Approximate values: calculated results with some random noise added.

With exchange and correlation described by approximate hybrid DFT (HSE06), the metastable E(+1/0) - E_VBM for S on O's site in bixbyite In2O3 (Ia-3) is 0.84 eV.
Q: What is the approximate DFT (r2SCAN) upper-bound estimate of the three-dimensional migration energy barrier for the S–vacancy pair moving on the O sublattice in α-quartz germania (net charge 0) (remark: The program warned of excitonic_instability at the lowest form or on the highest hop, so an electronic state may not be the lowest; At the highest saddle the closed shell isn't the lowest electronic state)? A: 3.90 eV.
When N in place of As at the interface of Al0.25Ga0.75As on GaAs(001) (1.56×10¹⁴ per cm²) is treated with approximate hybrid DFT (HSE06), the segregation energy from bulk Al0.25Ga0.75As is 0.01 eV.
The entry for an O–N defect pair (O_N–N_i) in gallium(III) nitride (remark: O_N–N_i(-2) has rearranged away from the named sites) records the approximate hybrid DFT (HSE06) E_CBM - E(0/-2) as about 0.26 eV.
[approximate DFT (r2SCAN)] The segregation energy from bulk In0.5Al0.5P for Sc in place of Al, Ga or In at the interface of In0.5Al0.5P on In0.5Ga0.5P(001) (1.55×10¹⁴ per cm²) is about 0.04 eV.
In this work, the complex binding energy for (S_O-W_Hf)•••• formed from S_O•• + W_Hf•• (energy released on pairing) for a S–W defect pair (S_O–W_Hf) in baddeleyite-type hafnia (remark: a level of S_O–W_Hf may be missing) at the approximate PBE0 level is -1.3 eV.
For the Al host with Ir solute at T = 850 K, the free energy change per solute atom on segregation from the bulk to grain boundaries at the approximate DFT (r2SCAN) level of theory is about -0.7 eV.
What does approximate DFT (r2SCAN) give for the substitutional dopant energy in the sixth silicon atomic layer from the interface, referenced to the primary interface site of Al in place of Ge or Si at the interface of Si0.5Ge0.5 on Si(001) (1.69×10¹⁴ per cm²) (remark: the alloy is an ordered stand-in)? about 0.30 eV.
Method: approximate HSE06 + SOC; property: barrier height for electrons going from In0.5Ga0.5P to In0.25Ga0.75As0.375P0.625; structure: the InxGa1−xP (x = 0.5)/In0.25Ga0.75As0.375P0.625 interface on a (001) GaAs substrate; value: -0.1 eV.
The entry for the Cr–vacancy pair moving on the Nb sublattice in niobium metal records the approximate DFT (r2SCAN) binding energy of the solute-vacancy pair (positive when bound) as 0.22 eV.
The segregation energy from bulk Si0.5Ge0.5 obtained with approximate hybrid DFT (HSE06) for Mg in place of Ge or Si at the interface of Si0.5Ge0.5 on Si(001) (1.69×10¹⁴ per cm²) (remark: the alloy is an ordered stand-in) is 0.0 eV.
